Rough figures, taken from calculations and perturbed at random.

In the case of cubic ZrO2(111) deposited on La2O2S(0001), the valence offset (film less substrate) from approximate r²SCAN+rVV10 with HSE06 band edges is -0.99 eV.
Modelling a solid solution of lithium in tantalum at a temperature of 650 K with approximate r²SCAN, one finds that the free energy of segregation to grain boundaries is about -1.00 eV.
In approximate HSE06, the binding energy (positive if they attract) (Fermi level at the conduction band's bottom) associated with carbon at the arsenic position complexed with silicon at the indium position (CAs–SiIn) in CuAu-I ordered In0.5Ga0.5As (long-range-ordered alloy) (remark: C_As–Si_In(0) can rearrange into a lower defect) is about 0.7 eV.
According to approximate r²SCAN+rVV10 with HSE06 band edges, the electron barrier for Mg2PN3(100) with a TiSb2(112) overlayer (remark: this method failed a lab check: a barrier's change between two metals on one substrate) equals 2.65 eV.
Density functional theory with approximate r²SCAN puts the upper bound on the migration barrier (in all three dimensions) for interstitial gallium diffusion in α-quartz GeO2 (+1 charge state) (remark: The lowest form's or the saddle's largest moves, in the smaller cell and then in HSE06, add up to over 0.8 Å, so HSE06's value is less sure) at 2.76 eV.
